Properties predicted by machine learning for possibly hypothetical materials.

Si0.5Al0.37Zr0.13O1.81 glass | ML-r2SCAN+rVV10 (remark: a learned potential made the glass) | elastic modulus (E) 89 GPa
Pb3Co/hafnium oxide interface | ML-r²SCAN (remark: a learned potential made the glass; this method failed a lab check) | effective work function 4.17 eV
SrCuAs(0001) (P6_3/mmc)/lead sulfide (100) (Fm-3m) heterojunction | ML-r2SCAN+rVV10 with HSE06 band edges | valence band offset (SrCuAs relative to PbS) 1.26 eV
orthorhombic AlBiO3 (Pna2_1), neutral O monovacancy (VO), O-rich | ML-r²SCAN | E_form 4.83 eV
orthorhombic S2GaSe2N (Cmc2_1) | ML-r²SCAN | hole mass 1.38 m_e
triclinic Sn12Cd6AuMg6Ge23 (P1) | ML-HSEsol | ΔH_f 0.01 eV atom⁻¹
Ti0.68Al0.28Hf0.04O1.86 glass | ML-r²SCAN (remark: a learned potential made the glass) | static dielectric constant 22.6
monoclinic Cd2YAsSe2 (C2/c) | ML-r2SCAN+rVV10 | B_0 53 GPa